Estimated by a model fitted to DFT

ML-HSE predicts that Mn on Zr's site next to Ti on Zr's site in monoclinic ZrO2 (P21/c) has an association energy (energy released on pairing) for neutral defects of 0.11 eV. ML-predicted r²SCAN predicts that S hopping between interstitial positions in bulk 2H-Se2W (P6_3/mmc, No. 194) (q=+2) has a migration barrier of 1.09 eV. ML-HSE gives a W–Cr defect pair (W_{Hf}–Cr_{i}) in monoclinic HfO2 an association energy (energy released on pairing) for W_{Hf} (q = +2) + Cr_{i} (q = +1) → (W_{Hf}–Cr_{i}) (q = +3) of -0.02 eV. ML-r²SCAN predicts that the Mg–vacancy pair moving on the Nb sublattice in Nb has a migration barrier of 0.85 eV.